According to ML-r²SCAN+rVV10 with HSE06 band edges, the graphite/monolayer PdS$_2$ junction (remark: this method failed a lab check) has an n-type SBH of 0.7 eV.